dimolybdenum boride contact to InGaAs<sub>2</sub> (001) by ML-r2SCAN -> interfacial energy per unit area (γ<sub>int</sub>) 1.54 J/m2
orthorhombic GaNb<sub>3</sub>N<sub>6</sub> (Amm2, No. 38) by ML-r2SCAN -> effective mass (holes) 1.13 m0
monoclinic Cd<sub>8</sub>Te<sub>7</sub>S (C2/m, No. 12), at 300 K by ML-r²SCAN+rVV10 -> κ<sub>L</sub> (isotopically pure) 1.79 W m⁻¹ K⁻¹
rhombohedral CdTl<sub>6</sub>Br<sub>8</sub> (R-3, No. 148) by ML-r²SCAN+rVV10 -> predicted electronic band gap 2.98 eV
tetragonal Ba<sub>2</sub>CdNpO<sub>6</sub> (I4/mmm, No. 139) by ML-r²SCANh -> heat of formation -2.90 eV per atom
platinum ditelluride–ML zirconium diselenide interface by ML-r²SCAN+rVV10 with HSE06 band edges (remark: this method failed a lab check) -> n-type Schottky barrier height 0.23 eV
gold (Au), dilute solid solution of rhodium by ML-r2SCAN -> dissolution energy from the elemental solute 0.53 eV
niobium-germanium contact to AlGaAs<sub>2</sub> (110) by ML-r²SCAN with HSE06 band edges (remark: this method failed a lab check) -> n-type Schottky barrier height 0.77 eV
TlMgVO4 (C2/c), neutral Mg vacancy, Mg-rich by ML-r2SCAN -> defect formation energy 9.10 eV
AlPbZrBiO<sub>x</sub> glass (Al:Pb:Zr:Bi = 50:28:14:8) by ML-r²SCAN+rVV10 (remark: a learned potential made the glass) -> ΔE<sub>f</sub> -2.67 eV per atom
monoclinic calcium metaphosphate (CaP<sub>2</sub>O<sub>6</sub>) (Cc, No. 9), point defect N<sub>O</sub> by ML-r²SCAN with HSE06 band edges (remark: further charges may be stable) -> (0/−1) thermodynamic transition level above the valence band edge 2.54 eV
triclinic FeVMoO<sub>7</sub> (P-1, No. 2), (001) surface plane, from the bulk band edges by ML-r²SCAN+U -> ionization potential 8.28 eV
monoclinic Mg<sub>4</sub>NF<sub>5</sub> (P2/m, No. 10) by ML-r²SCAN+rVV10 -> predicted electronic band gap 3.53 eV
Al0.625Ga0.375As0.8125Sb0.1875/CdS0.375Se0.0625Te0.5625 on GaSb(001) by ML-HSE06+SOC (remark: this method failed a lab check) -> valence band step from CdS<sub>0.375</sub>Se<sub>0.0625</sub>Te<sub>0.5625</sub> to Al<sub>0.625</sub>Ga<sub>0.375</sub>As<sub>0.8125</sub>Sb<sub>0.1875</sub> 0.48 eV
triclinic Tl<sub>2</sub>SiTe<sub>2</sub>S (P-1, No. 2) by ML-r²SCAN+rVV10 -> heat of formation -0.39 eV per atom
La2PoS2 (P-3m1) by ML-r²SCAN+rVV10 (remark: without LO-TO splitting) -> top zone-centre optical mode 264 1/cm
orthorhombic LiZn<sub>2</sub>O<sub>2</sub>F (Cmc2<sub>1</sub>, No. 36), at 300 K by ML-r2SCAN -> κ<sub>L</sub> (isotopically pure) 9.8 W m⁻¹ K⁻¹
Ca4Ta2O9 (P-3c1), interstitial H by an ML model of the study of a defect (r²SCAN, against HSE06's band edges) (remark: further charges may be stable) -> E<sub>form</sub> (mid-gap Fermi level, growth conditions favoring the defect) 0.98 eV
monoclinic Pt<sub>8</sub>Cu<sub>2</sub>Sb (C2/m, No. 12) by ML-r2SCAN -> heat of formation -0.14 eV per atom
HfSiPZnO<sub>x</sub> glass (Hf:Si:P:Zn = 46:37:11:6) by ML-r²SCAN+rVV10 (remark: a learned potential made the glass) -> ΔE<sub>f</sub> -3.17 eV per atom
Pt<sub>3</sub>Te<sub>4</sub> contact to c-BN (110) by ML-r2SCAN -> interfacial energy per unit area (γ<sub>int</sub>) 3.40 J/m2
trigonal praseodymium(III) oxide (Pr<sub>2</sub>O<sub>3</sub>) (P-3m1, No. 164), (0001) surface plane, from the bulk band edges by ML-r2SCAN (remark: 4f levels left out) -> ionization potential 6.00 eV
aluminum phosphide (110) [F-43m] with a copper aluminum oxide (01-12) [R-3m] overlayer by ML-r²SCAN+rVV10 (remark: this method failed a lab check) -> work of interfacial separation 0.78 J/m2
rhombohedral Bi<sub>2</sub>CdSe<sub>4</sub> (R-3m, No. 166) by ML-vdW-DF3-opt2 -> heat of formation -0.42 eV per atom